La2Se9Zn3 [C222], neutral La vacancy, La-rich by ML-DFT (r2SCAN) -> E_f 7.79 eV
Au2ZnGa8 [C2/m], neutral Ga vacancy, Ga-rich regime by ML-DFT (r2SCAN) -> E_f 0.19 eV